Estimates from a network trained on simulations (not simulated directly):

* amorphous SiO2/HfO2 with an oxide layer of 75% Ba and 25% Sr: ML-r2SCAN meta-GGA (remark: a learned potential made the glass; this method failed a lab check; the HfO2 is largely crystalline) threshold voltage shift -1.33 V
* amorphous SiO2/HfO2 with an oxide layer of 75% Sn and 25% La: ML-r2SCAN meta-GGA (remark: a learned potential made the glass; this method failed a lab check; the HfO2 is largely crystalline) threshold voltage shift -0.20 V
* amorphous SiO2/HfO2 with an oxide layer of Pa, at 3.6×10¹⁴ cations/cm²: ML-r2SCAN meta-GGA (remark: a learned potential made the glass; this method failed a lab check; the HfO2 is largely crystalline) threshold voltage shift -0.21 V
* amorphous SiO$_2$/HfO$_2$ with a mixed-oxide dipole layer (75% Cs, 25% Ti): ML-r2SCAN meta-GGA (remark: a learned potential made the glass; this method failed a lab check; the HfO2 is largely crystalline) threshold voltage shift -1.72 V